Machine-learning estimates

ML-DFT (r2SCAN) predicts that the (001) surface of Hf2CrCCo2 (space group I4/mmm) has a workfunction of 3.90 eV.

ML-r²SCAN+rVV10 predicts that amorphous 51.9SiO2–42.3HfO2–5.8Al2O3 (mol%) (remark: a learned potential made the glass) has a modulus of elasticity of 91 GPa.

ML-r²SCAN with HSE06's shift predicts that amorphous 33.9Al2O3–23.6Ta2O5–42.5HfO2 (mol%) (remark: a learned potential made the glass; this method failed a lab check) has an estimated Tauc gap energy E_T of 4.98 eV.

ML-r²SCAN+rVV10 gives a dilute Ni solute in C (space group P63/mmc) an impurity solution energy relative to its pure element of 5.54 eV.

ML-DFT (r2SCAN) gives Mo70Fe30 amorphous alloy (remark: a learned potential made the glass) a density of 9.49 g/cc.

ML-r²SCAN+rVV10 gives trigonal ZrS2(0001)/orthorhombic LaOS(201) (remark: this method failed a lab check) a separation work of 0.53 J/m².

ML-DFT (PBEsol) gives ZrRuZn2 (space group Pmmn, no. 59) an estimated band gap E_g of 0.00 eV.

ML-r²SCAN+rVV10 gives the (100) Zr12BiSb3Au3C surface (space group Pmmm, no. 47) a workfunction of 3.75 eV.

ML-HSE06 + spin-orbit coupling gives the interface of MgS0.8125Se0.1875 with Al0.1875Ga0.8125As0.9375Sb0.0625, pseudomorphic on GaAs(001) (remark: this method failed a lab check) a ΔE_v (first layer relative to the second layer) of -2.30 eV.

ML-DFT (r2SCAN) gives the YCu5/H-terminated diamond(110) metal-semiconductor junction an interfacial energy γ of 0.41 J/m².

ML-r²SCAN+rVV10 gives C14H10ClNO2 (space group P21) an estimated band gap E_g of 2.88 eV.

ML-r²SCAN+rVV10 gives Sr3La2UAs6 (space group C2/m, no. 12) an estimated band gap E_g of 0.76 eV.

ML-r²SCAN+rVV10 predicts that a-Si0.46Al0.36Y0.18O0.692N0.692 (remark: a learned potential made the glass) has a modulus of elasticity of 160 GPa.

ML-r²SCAN+rVV10 predicts that the (100) surface of BaLa2SiNi5As3 (space group P4/mmm) has a surface energy σ of 1.25 J/m².

ML-DFT (r2SCAN) gives crystalline Mo3Re on amorphous Al2O3 (remark: a learned potential made the glass) a work of separation with slabs frozen at the interface geometry of 2.27 J/m².

ML-DFT (r2SCAN) predicts that amorphous Zr42Hf34Si15Sc9 oxide (remark: a learned potential made the glass) has a static dielectric constant ε_0 of 18.1.

ML-r²SCAN with HSE06 band edges predicts that a thulium dopant on a calcium site in BaCa2O3 (space group P-3m1, no. 164) (growth conditions giving the lowest defect formation energy) (remark: further charges may be stable) has a defect formation energy at mid-gap of -1.61 eV.

ML-HSE06 + spin-orbit coupling gives the interface of GaP with Al0.25Ga0.75P, pseudomorphic on AlAs0.875P0.125(001) (remark: this method failed a lab check) a ΔE_v (first layer relative to the second layer) of 0.15 eV.

ML-r²SCAN+rVV10 predicts that P21/c Sr2B2O5(100) on Fm-3m MgO(100) (remark: this method failed a lab check) has a separation work of 0.65 J/m².

ML-DFT (PBEsol) predicts that the (10-10) NbFe2GeC2 surface (space group P63/mmc, no. 194) has a workfunction of 4.34 eV.

ML-DFT (r2SCAN) gives CdAlSiAs3 (space group P31, no. 144) a modulus of rigidity (G) of 37.1 GPa.

ML-DFT (r2SCAN) predicts that YCr6Au6 (space group P6/mmm, no. 191) has an estimated band gap E_g of 0.00 eV.

ML-DFT (r2SCAN) predicts that a neutral magnesium vacancy in KMg4As3 (space group R-3m, no. 166) (Mg-rich regime) has an E_form of 2.91 eV.

ML-hybrid DFT (HSE06) predicts that CaLa2GaN (space group P4/mmm) has an estimated band gap E_g of 0.00 eV.